{"compound": "β-Al0.25In0.25Ga1.5O3/β-In0.25Ga1.75O3 heterostructure, (001) orientation, at the in-plane lattice constant of β-Al0.25Ga1.75O3", "method": "an ML model of a dielectric-dependent hybrid with spin–orbit coupling", "remark": "this method failed a lab check", "conduction band offset E_c(β-In0.25Ga1.75O3) − E_c(β-Al0.25In0.25Ga1.5O3) [eV]": -0.17}
{"compound": "Pb(001)/Ti-terminated 211 MAX-type Ti2SC(0001) stack", "method": "ML-r2SCAN+rVV10", "remark": "this method failed a lab check", "W_sep [J m-2]": 2.66}
{"compound": "monolayer Bi2Se3 on NiSi2(110)", "method": "ML-r2SCAN+rVV10", "W_ad (unrelaxed) [J m-2]": 0.42}
{"compound": "Ba2YGaO5", "space_group": "P21", "system": "interstitial H", "method": "ML-HSE", "remark": "further charges may be stable", "ε(0/+) − E_v [eV]": 3.69}